Surrogate-model predictions

lithium sulfide (111) with an YRh2(111) overlayer was studied in ML-estimated r2SCAN+rVV10 (remark: this method failed a lab check: work of separation), where its work of separation equals 1.5 J/m².

Zr3GeO8(001) with a zirconium carbide (100) overlayer was studied in ML-estimated r2SCAN+rVV10 (remark: this method failed a lab check: work of separation), where its work of separation equals 1.52 J/m².

Within ML-estimated r2SCAN+rVV10, yttrium nitride (100) with a RbErS2(0001) overlayer is found to have a work of separation of 0.17 J/m².

Within ML-estimated r2SCAN+rVV10, silver aluminate (10-10) with a LaPd3(110) overlayer (remark: this method failed a lab check: work of separation) is found to have a work of separation of 1.53 J/m².

Within ML-estimated r2SCAN+rVV10, LaPd3(111) with an YbIn(111) overlayer is found to have a work of separation of 2.42 J/m².

Within ML-estimated r2SCAN+rVV10, Mo3Ge(100) with a zirconium disilicide (010) overlayer is found to have a work of separation of 4.14 J/m².

Within ML-estimated r2SCAN+rVV10, yttrium platinum antimonide (110) with a Pd2B(110) overlayer (remark: this method failed a lab check: work of separation) is found to have a work of separation of 2.15 J/m².

Within ML-estimated r2SCAN+rVV10, TiW(100) [bcc (100)] with a niobium phosphide (101) overlayer is found to have a work of separation of 4.65 J/m².

cubic germanium telluride (100) with a thorium monoselenide (100) overlayer was studied in ML-estimated r2SCAN+rVV10 (remark: this method failed a lab check: work of separation), where its work of separation equals 1.64 J/m².

strontium fluoride (111) with a PdGa(111) overlayer was studied in ML-estimated r2SCAN+rVV10 (remark: this method failed a lab check: work of separation), where its work of separation equals 0.59 J/m².

Within ML-estimated r2SCAN+rVV10, tantalum disilicide (0001) with a palladium ditelluride (0001) overlayer is found to have a work of separation of 1.5 J/m².

Within ML-estimated r2SCAN+rVV10, thorium diselenide (100) with a tellurium(10-10) overlayer is found to have a work of separation of 0.21 J/m².

P42/mnm RuO2(101) on Pm-3m TiRe(100) was studied in ML-estimated r2SCAN+rVV10, where its work of separation equals 4.41 J/m².

trinickel silicide (100) with a bismuth iridate (100) overlayer was studied in ML-estimated r2SCAN+rVV10, where its work of separation equals 2.06 J/m².

ScPt3(111) with a lithium(110) overlayer was studied in ML-estimated r2SCAN+rVV10, where its work of separation equals 2.68 J/m².

Within ML-estimated r2SCAN+rVV10, P63/mmc Zr(10-11) on P6/mmm YCu5(10-10) is found to have a work of separation of 3.33 J/m².

Within ML-estimated r2SCAN+rVV10, Cu15Si4(100) with a niobium arsenide (001) overlayer is found to have a work of separation of 4.01 J/m².

the Mo-terminated trimolybdenum silicide (110)–tungsten(110) interface was studied in ML-estimated r2SCAN+rVV10 (remark: this method has passed no lab check, and failed one on pairs that react), where its work of separation equals 5.19 J/m².

Fm-3m HfC(100) on Pnma TiSi(210) was studied in ML-estimated r2SCAN+rVV10, where its work of separation equals 2.04 J/m².

Within ML-estimated r2SCAN+rVV10, silicon carbide (111)B (F-43m) with a Ti5Al2C3(0001) overlayer (remark: this method failed a lab check: work of separation) is found to have a work of separation of 6.2 J/m².

Within ML-estimated r2SCAN+rVV10, lithium(110) with a dimolybdenum boride (211) overlayer is found to have a work of separation of 2.28 J/m².

Nb3Si2(100) with a TbHg(110) overlayer was studied in ML-estimated r2SCAN+rVV10, where its work of separation equals 2.77 J/m².

Within ML-estimated r2SCAN+rVV10, HoTl(110) with a PdGa(100) overlayer is found to have a work of separation of 2.28 J/m².

trigonal silica(10-11) with a rubidium auride (110) overlayer was studied in ML-estimated r2SCAN+rVV10, where its work of separation equals 1.51 J/m².